Machine-learning estimates, not calculations

estimated HSE06 run on wurtzite GaN, vacancy of N next to interstitial Ga finished: binding energy of the +4 complex = 0.17 eV
ML-predicted HSE06 run on bixbyite In2O3, Fe_In-O_i complex finished: binding energy in the neutral charge state = 0.39 eV
surrogate HSE06 run on zinc-blende GaAs (F-43m), interstitial Mn beside a F interstitial (remark: shallow levels aren't counted) finished: location of ε(0/-1) above the valence band edge = 1.23 eV
surrogate HSE06 run on α-quartz SiO2, Ge substituting for Si paired with a Sr_Si substitution finished: charge-neutral pair binding energy = 0.48 eV
estimated r2SCAN run on WSe2, interstitial Fe atoms [+1], bulk 2H finished: energy barrier for diffusion (excluding formation) = 0.69 eV
estimated HSE06 run on crystalline InGaZnO4, with Ga and Zn ordered in rows, first-neighbour pair formed by Sn occupying one Ga site and Hf substituting for Ga finished: binding energy, neutral complex from neutral partners = -0.26 eV
surrogate HSE06 run on β-Ga2O3, C-on-O substitution and a single Fe atom replacing Ga side by side (remark: shallow levels aren't counted) finished: E(+3/0) − E_VBM = 2.5 eV
ML-estimated r2SCAN run on ZrO2 (P42/nmc), migration of interstitial S, tetragonal, charge -2 finished: migration energy = 1.21 eV
ML-predicted HSE06 run on zinc-blende ZnS, substitutional Mg on the Zn site as a nearest neighbour of a single Be interstitial finished: pair binding energy (Mg_Zn(0) + Be_i(+2) → Mg_Zn–Be_i(+2)) = 0.12 eV
surrogate HSE06 run on silicon, empty Si lattice site and Sc on the Si sublattice side by side finished: fixed-charge binding energy for Sc_Si(-1) + v_Si(-1) → Sc_Si–v_Si(-2) = 1.85 eV
surrogate HSE06 run on theta-Al2O3, extra Na atom between lattice sites and W at a site normally held by Al on neighbouring sites finished: complex binding energy, W_Al(-1) + Na_i(+1) → W_Al–Na_i(0) = 1.13 eV
ML-predicted HSE06 run on hexagonal BN, B_N-Cu_B pair (remark: shallow levels aren't counted) finished: (-1/-2) level measured from the valence band maximum = 4.33 eV
ML-HSE06 run on 4H-SiC (P63mc), complex of the Si vacancy and an extra, interstitial Mn atom (remark: shallow levels aren't counted) finished: transition level above valence band (-1/-2) = 2.7 eV
ML-estimated HSE06 run on Hf0.5Zr0.5O2 in hafnia's polar orthorhombic form, with Hf and Zr in alternate (001) planes, F on O's site next to interstitial K finished: neutral binding energy = 0.66 eV
ML-r2SCAN run on GeO2 (P42/mnm), interstitially diffusing As [+5], rutile finished: long-range migration barrier = 1.34 eV
ML-estimated HSE06 run on 2H-WS2 (P63/mmc), Se on the S site beside Be at a W site (remark: shallow levels aren't counted) finished: ε(-1/-2) above the valence band maximum = 0.66 eV